According to ML-r2SCAN+rVV10, In2AlAsP2 (space group P2, #3) has a pressure derivative of the band gap of 95 meV/GPa.
According to ML-r2SCAN+rVV10 and r2SCAN, LuSCl (space group Pmmn, #59) has a hole polaron coupling constant (Froehlich alpha) of 2.34.
At the ML-r2SCAN meta-GGA level, TiPtCuAu (space group I-4m2, #119) shows an rms electron group velocity at EF of 2.94 ×10⁵ m/s.
At the ML-r2SCAN meta-GGA level, ordered Ba0.8Sr0.2O2 (space group I4/m, #87) shows a max. phononic bandgap width of 463 cm⁻¹.
According to ML-r2SCAN+rVV10, Rb2OsBr2Cl4 (space group I4/mmm) has an average volume per atom of 28.0 Å^3/atom.
At the ML-r2SCAN meta-GGA level, Ba2Sr3Zn5Cu12Au18 (space group C2) shows a ρλ of 20.1 ×10⁻¹⁶ Ω m².
According to ML-r2SCAN+rVV10, C32H28F6N8O4Mg (space group P-1) has an average volume per atom of 9.52 Å^3/atom.
At the ML-r2SCAN meta-GGA level, RbH2VO4 (space group Fdd2, #43) shows a phonon free energy at 1000 K of -157 meV per atom.
According to ML-r2SCAN meta-GGA, Sr4Ga6Co5Si5B (space group Pmmm, #47) has a reflectivity at 650 nm of 48.8 %.
According to ML-r2SCAN meta-GGA, La4Fe2Sn5 (space group P-1, #2) has a maximum plasma frequency of 1.75 eV.
According to ML-r2SCAN+SOC, K4PdP2S8 (space group P-1) has a r2SCAN Eg w/ SOC of 1.94 eV.
At the ML-r2SCAN meta-GGA level, Mg2AlSi3 (space group Imm2, #44) shows a density of 2.43 g cm⁻³.
At the ML-r2SCAN shifted to the HSE06 gap level, K2AmIO6 (space group R-3, #148) shows a n(E ⊥ c) at 589 nm of 2.08.
At the ML-r2SCAN meta-GGA level, ScNi2Pt (space group P4/mmm, #123) shows a bare Drude plasma energy of 4.12 eV.
According to ML-r2SCAN meta-GGA, AgMg2GaO4 (space group I-42m, #121) has a mean LO phonon frequency ωLO of 63.4 meV.
According to ML-r2SCAN, against HSE06's band edges, the point defect Cd_Ag in AgCO2 (space group P2_1/c, #14) has a deepest defect level measured from the nearest band edge of 1.21 eV.